A fitted model's guesses for materials that may not exist (not calculations).

With ML-r2SCAN meta-GGA, we obtain for Au<sub>3</sub>Ag<sub>15</sub>MnZr<sub>18</sub> (C2/m) a permittivity at 633 nm (ε1) of -4.7.
With ML-r2SCAN + spin-orbit coupling, we obtain for C15H11ClTa2O3 (P-1) a valence spin splitting of 0.00 meV.